Machine-learning estimates, not calculations

formula, symmetry, case, method, remark, result
wurtzite ZnO, P63mc, single O vacancy and a single Li interstitial on neighbouring sites, ML-HSE06, shallow levels aren't counted, transition level below conduction band (+3/+1) 1.39 eV
anatase TiO2, -, Re substituting for Ti directly beside the Se_O substitutional defect, ML-predicted HSE06, shallow levels aren't counted, depth of the +2/+1 level below the CBM 0.71 eV